Properties predicted by machine learning:

When amorphous S67Nb33 oxide is calculated with ML-r2SCAN+rVV10 (remark: a learned potential made the glass), the mean coordination of the cations is 4.5.
When Ni$_2$Rh$_3$Au [P4mm, #99] is calculated with ML-r2SCAN meta-GGA, the Pugh ratio (K/G) is 2.3.
We ran ML-r2SCAN meta-GGA on Ra$_2$PtPuO$_6$ [I4/mmm, #139] and found that its phonon cutoff frequency is 712 cm⁻¹.
We ran ML-r2SCAN+U on Ca$_3$Ni$_4$As$_4$CO$_{19}$ [C2/c, #15] and found that its energy separation to the next valence band of the same spin is 0.00 eV.
We ran ML-r2SCAN meta-GGA on YFAl3 [I4mm] and found that its N(E$_F$) is 0.34 per eV per atom.
When BeSnO$_3$ [Cmcm, #63] is calculated with ML-r2SCAN meta-GGA, the vib. free energy (50 K) is 87 meV atom⁻¹.
When a Co substitutional on Zn (CoZn) in Zn$_3$BeS$_4$ [I$\bar{4}$2m, #121] (growth conditions most conducive to defect formation) is calculated with ML-r2SCAN with HSE06 band edges (remark: further charges may be stable), the ΔE$_f$(q = +1) with the Fermi energy at the VBM is -0.2 eV.
When In$_4$Th$_6$Ge$_9$ [P$\bar{6}$2m, #189] is calculated with ML-r2SCAN+rVV10, the N(E$_F$) is 0.39 per eV per atom.